crystal & space group & system & theory & result \\
\hline
Mg2Au4InSn & R-3m & Au migration by the vacancy mechanism, path: the easiest & ML-r²SCAN on a learned potential's paths & diffusion barrier 0.5 eV \\
In$_{2}$Sn$_{12}$BAs$_{3}$ & P3 & (01-12) facet & ML-DFT (r2SCAN) & surface formation energy 0.6 J m-2 \\
Pt$_{2}$Sn$_{3}$/AlGaN$_{2}$ (000-1) & - & - & ML-DFT (r2SCAN) & γ$_{int}$ 2.0 J m-2 \\
Y6Ir5Zn & Immm & - & ML-DFT (r2SCAN) & predicted bandgap 0.0 eV \\